ML-r2SCAN+rVV10 with HSE06 band edges predicts that Pm-3m SrTl(100) on Fm-3m MgO(100) (remark: this method failed a lab check) has an n-type barrier height of 3.5 eV.